Rough figures, taken from calculations and perturbed at random

We ran approximate hybrid DFT (HSE06) on the Sn–Pt complex (Sn_Si–Pt_Si) in c-Si and found that its acceptor ionization energy (0/-) is 1.49 eV.
When interstitial Mg diffusion in hexagonal Si3N4 (space group P63/m, no. 176) (β-phase, q=+2) is calculated with approximate DFT (r2SCAN), the migration energy barrier along the [0 0 1] direction is 0.37 eV.
When Ga on Al's site next to interstitial H in wurtzite AlN (space group P63mc) is calculated with approximate hybrid DFT (HSE06), the complex binding energy for neutral defects (energy released on pairing) is 0.56 eV.
We ran approximate hybrid DFT (HSE06) on C on O's site next to Nb on Hf's site in monoclinic HfO2 (space group P21/c) (remark: C_O–Nb_Hf(+7) may not be converged; C_O–Nb_Hf(+5) may not be converged) and found that its transition level (7+/5+) above Ev is 2.03 eV.
We ran approximate hybrid DFT (HSE06) on the Zn–La complex (Zn_Al–La_Al) in alpha-Al2O3 (space group R-3c, no. 167) and found that its complex binding energy for neutral defects (energy released on pairing) is 0.88 eV.
When interstitial As diffusion in trigonal SiO2 (space group P3221, no. 154) (α-quartz, q=-1) is calculated with approximate DFT (r2SCAN), the migration energy barrier along the [0 0 1] direction is 0.54 eV.
We ran approximate hybrid DFT (HSE06) on Ge on Zr's site next to Hf on Zr's site in monoclinic ZrO2 (space group P21/c) and found that its donor level (+/0) above Ev is 0.61 eV.
We ran approximate hybrid DFT (HSE06) on the Ti–Ga complex (Ti_Si–Ga_Si) in 4H-SiC (space group P63mc, no. 186) and found that its complex binding energy for (Ga_Si–Ti_Si)⁻ from Ga_Si⁻ + Ti_Si⁰ (energy released on pairing) is 0.01 eV.
When N on As's site next to Te on As's site in zinc-blende GaAs (space group F-43m) is calculated with approximate hybrid DFT (HSE06) (remark: the host may rearrange around N_As–Te_As(-1); at or just beyond a band edge in HSE06), the transition level (+/-) above Ev is 1.1 eV.
When the Y–Ta complex (Y_Hf–Ta_Hf) in monoclinic ordered Hf0.5Zr0.5O2 (space group Pc, no. 7) (ordered alloy) is calculated with approximate hybrid DFT (HSE06), the complex binding energy for neutral defects (energy released on pairing) is 4.09 eV.
When the Ti–Al complex (Ti_Hf–Al_Si) in tetragonal HfSiO4 (space group I41/amd, no. 141) is calculated with approximate hybrid DFT (HSE06), the complex binding energy for n-type limit, EF = Ec (energy released on pairing) is -0.65 eV.
When interstitial B diffusion in cubic scandium oxide Sc2O3 (space group Ia-3, no. 206) (bixbyite, q=+3) is calculated with approximate hybrid DFT (HSE06), the migration barrier for 3D percolation is 1.99 eV.